Calculated results with some random noise added

crystal; case; theory; remark; binding energy (positive if they attract) (Sc_Hf(0) + Y_Hf(0) → Sc_Hf–Y_Hf(0)) [eV]
ferroelectric orthorhombic HfO2; Sc_Hf-Y_Hf pair; approximate HSE06; the host may rearrange around Sc_Hf–Y_Hf(0); 0.38